We used a machine-learned model to estimate what the named method would give for every value below; these are not calculations or measurements. Some random noise has been added.

The ML-predicted HSE06 prediction for the binding energy (positive if they attract) (between neutral defects) of Ca on Si's site next to P on O's site in ZrSiO4 (I41/amd) is 5.12 eV.
Next is the Mg–Cr complex (Mg_Sn–Cr_i) in tetragonal SnO, where ML-predicted HSE06 puts the complex binding energy (neutral defects, positive = bound) at -0.4 eV.
ML-predicted HSE06 | Hf on Zn's site next to interstitial Ti in ZnTe (F-43m) | association energy (neutral defects, energy released on pairing) | 1.0 eV
The ML-predicted HSE06 binding energy of the complex (positive means attraction) for neutral pair from neutral constituents for a Ti interstitial defect next to a Br substitutional on As in zincblende AlAs is about 0.18 eV.
For reference, the ML-predicted HSE06 binding energy (positive if they attract) (between neutral defects) for the Sb-F pair (Sb_As–F_i) in zincblende GaAs is 0.7 eV.
The ML-predicted HSE06 prediction for the complex binding energy (energy cost of separating the pair) for neutral defects of Ni(C)-v(C) in cubic diamond (C) is 7.2 eV.
If ML-predicted HSE06 is used for the Zn interstitial adjacent to the W interstitial in cassiterite (tin dioxide), the resulting complex binding energy (positive if bound) for neutral pair from neutral constituents is -0.5 eV.
When a complex of Cu at an interstitial site and Si replacing O in bixbyite In2O3 (Ia-3) is treated with ML-predicted HSE06, the pair binding energy for neutral pair from neutral constituents (energy released on pairing) is 1.26 eV.
